## amorphous Al0.57Si0.37Sr0.06O0.916N0.493
an ML model of a learned potential results
density: 3.0 g/cm3

## Sn in Al at 450 K
ML-r2SCAN results
ΔG_seg at grain boundaries: -0.7 eV

## ZrScSn (space group Pnma)
ML-r2SCAN results
elastic shear modulus: 45 GPa

## TiTc5W6Au4 (space group P4/mmm)
ML-r2SCAN results
elastic shear modulus: 99 GPa

## Pt2Si3(0001) on hexagonal ZnS(10-10)
ML-r2SCAN+rVV10 with HSE06 band edges results
remark: this method failed a lab check
Φ_Bn: 1.5 eV

## LuCr2N2 (space group R-3m), (10-14) surface
ML-r2SCAN results
surface energy per unit area: 1.5 J m⁻²

## triclinic AlGa3O6 (space group #2), Co on the Ga site
ML-r2SCAN with HSE06 band edges results
remark: further charges may be stable
ε(0/1+) − E_v: 1.3 eV

## I41md NbAs(001) on Pnma Sr2Si(100)
ML-r2SCAN+rVV10 with HSE06 band edges results
remark: this method failed a lab check
Φ_Bn: 0.0 eV

## GaSb/In0.5Ga0.5As0.875Sb0.125 on InP(001)
ML-HSE06+SOC results
remark: this method failed a lab check
hole barrier from GaSb into In0.5Ga0.5As0.875Sb0.125: 0.7 eV

## BeSiN2(010)/rhombohedral GeTe(11-20) heterojunction
ML-r2SCAN+rVV10 with HSE06 band edges results
hole barrier from BeSiN2 into GeTe: -2.9 eV

## amorphous Hf0.74Zn0.26O0.925N0.543
ML-r2SCAN+rVV10 results
remark: a learned potential made the glass
formation energy: -2.6 eV/atom

## rhombohedral Ta2SrO4 (space group #148), O vacancy
ML-r2SCAN with HSE06 band edges results
remark: further charges may be stable
ε(1-/0) − E_v: 1.4 eV